Values estimated by a neural network for real and hypothetical materials

Crystal & Space group & Functional & Result \\
\hline
La2MnPd3Sb4 & P-4m2 & ML-r2SCAN meta-GGA & average linear thermal expansivity at room temperature 13.4 ppm/°C \\
K$_{2}$MgPd$_{3}$S$_{2}$ & P-3m1 & ML-r2SCAN meta-GGA & average linear thermal expansivity at room temperature 22.4 ppm/°C \\
ditin trioxide & R-3 & ML-r2SCAN meta-GGA & average linear thermal expansivity at room temperature 8.7 ppm/°C \\
Zr$_{2}$Zn$_{3}$Cu$_{2}$Ni$_{9}$ & R-3m & ML-r2SCAN, quasi-harmonic to first order & α$_{V}$/3 at room temperature (r2SCAN) 11.6 ppm/°C \\